Surrogate-model predictions

Crystal; Space group; System; Theory; Remark; Result
rock-salt MgO; -; Na_i defect adjacent to one Sn atom in place of a host Mg atom; surrogate HSE06; shallow levels aren't counted; position of the 0/-1 level above the VBM 6.25 eV
zinc-blende InP; -; Ru_int in charge state +3; ML-estimated r2SCAN; -; rate-limiting migration barrier 1.43 eV
monoclinic ZrO2; P21/c; substitutional Ta on the Zr sublattice paired with a Ni atom at an interstitial site; estimated HSE06; -; binding energy at E_F = the conduction band's bottom 0.48 eV
Si; Fd-3m; W_Si with a neighbouring V_Si in charge state -1, diamond-cubic; ML-r2SCAN; -; hopping barrier for long-range diffusion 1.88 eV
SiGe, ordered as zinc blende (the real alloy is random); -; As in place of one Si atom next to a Co atom at an interstitial site; estimated HSE06; -; binding energy (positive if they attract) (Fermi level at mid-gap) -0.4 eV
hafnon, HfSiO4; -; Be on the Hf site paired with Br on the O site; ML-predicted HSE06; shallow levels aren't counted; thermodynamic 0/-1 level above the valence band 1.5 eV
o-HfO2; No. 29; interstitial vanadium paired with interstitial Be; surrogate HSE; -; binding energy (positive if they attract) (Fermi level at mid-gap) -0.33 eV
wurtzite ZnO; -; Zn vacancy next to a single Fe interstitial; estimated HSE06; -; binding energy at E_F = the valence band's top 2.93 eV
zinc-blende GaSb; F-43m; Be on Ga's site next to interstitial Cu; ML-HSE06; -; binding energy for all-neutral constituents 1.12 eV
rutile GeO2; P42/mnm; La_Ge substitutional defect next to the Cr interstitial; ML-HSE06; -; pair binding energy at total charge +1 1.26 eV
diamond-cubic Ge; Fd-3m; interstitial H and Zn at a site normally held by Ge on neighbouring sites; estimated HSE06; -; complex binding energy for total charge -1 1.1 eV
wurtzite GaN; -; substitutional Nb on the Ga sublattice paired with a vacant N site; surrogate HSE06; -; binding energy (positive if they attract) (between neutral defects) 1.87 eV
zinc-blende ZnSe; -; mobile interstitial Ge in the +2 charge state; ML-HSE06; -; energy barrier for diffusion (excluding formation) 0.88 eV
sinoite (Si2N2O); -; Re atom occupying a Si site beside Cu replacing a Si atom; ML-predicted HSE06; -; pair binding energy at total charge -4 -1.18 eV
TiN; -; Sb substituting N and migrating via a N vacancy, rock-salt; estimated r2SCAN; -; activation energy for migration 3.77 eV
rutile SnO2; -; C_O-Zn_Sn complex; ML-predicted HSE06; -; binding energy evaluated at the valence band's top 3.23 eV
low quartz (SiO2); -; K interstitial beside substitutional F on the O sublattice; ML-HSE06; -; binding energy at E_F = mid-gap -0.8 eV
zinc-blende GaAs; F-43m; 1NN complex of a single Fe interstitial with one Ga atom in an interstitial position; surrogate HSE06; -; neutral complex dissociation energy 0.41 eV
2H-WSe2; -; substitutional Ba on the W sublattice next to Si on the W site; ML-estimated HSE06; -; energy released by the reaction Ba_W(+1) + Si_W(0) → Ba_W–Si_W(+1) 1.24 eV
theta-Al2O3; C2/m; single Al vacancy next to a single Al vacancy; surrogate HSE06; shallow levels aren't counted; location of ε(-2/-3) above the valence band edge 2.31 eV
β-Si3N4; -; Li-on-Si substitution with Fe substituting for Si as its nearest neighbour; ML-HSE06; -; energy gain upon Fe_Si(-1) + Li_Si(-1) → Fe_Si–Li_Si(-2) 0.31 eV
hexagonal La2O3; P-3m1; single Sr atom replacing La and the Re-on-La substitution on neighbouring sites; estimated HSE06; -; fixed-charge binding energy for Re_La(-2) + Sr_La(-1) → Re_La–Sr_La(-3) -0.06 eV
BN; -; interstitial Br atom with charge +1, zinc-blende; estimated r2SCAN; -; hopping barrier for long-range diffusion 2.75 eV
diamond (C); -; complex of the Bi-on-C substitution and the K_i defect at nearest-neighbour separation; ML-predicted HSE06; -; energy gain upon Bi_C(-1) + K_i(+1) → Bi_C–K_i(0) 1.78 eV
ZrN; Fm-3m; Ge substituting N and migrating via a N vacancy, rock-salt; ML-estimated r2SCAN; -; activation energy for migration 3.84 eV
zinc-blende ZnTe; -; nearest-neighbor pair of Ti on the Zn site and Mg at a Zn site; surrogate HSE06; -; binding energy of the +1 complex 0.08 eV
bixbyite In2O3; -; Zn on In's site next to interstitial N; ML-estimated HSE06; shallow levels aren't counted; location of ε(+1/0) above the valence band edge 1.97 eV
HfZrO4; Pc; complex of a sodium atom occupying a zirconium site and tantalum substituting for hafnium, an ordered alloy; ML-estimated HSE06; shallow levels aren't counted; position of the 0/-2 level above the VBM 1.45 eV
rhombohedral perovskite LaAlO3; -; Mg at an Al site paired with a C_i interstitial; surrogate HSE06; -; binding energy of the pair in charge state -1 0.35 eV
zircon, ZrSiO4; -; complex of N on the O site and Sr on the Si site; ML-HSE06; -; binding energy evaluated at the valence band's top 1.65 eV
4H-SiC; P63mc; P_C substitutional defect with Au substituting for C as its nearest neighbour; ML-estimated HSE06; -; binding energy with pair and constituents neutral 2.16 eV
YF3; Pnma; mobile interstitial Hf with charge +4, orthorhombic; ML-estimated r2SCAN; -; energy barrier for diffusion (excluding formation) 2.31 eV